Machine-learning estimates, not calculations

According to ML-r2SCAN+rVV10, R-3m As(0001) on P63mc ZnO(10-10) (remark: this method failed a lab check: work of separation) has a work of separation W_sep of 0.61 J/m².